Estimates, from a fitted model

We note that CoW₀.₅Mo₀.₅O₄ has an ML-estimated forbidden gap of 2.14 eV. We note that BaNaF₃ has an ML-estimated rigidity modulus of 32.2 GPa.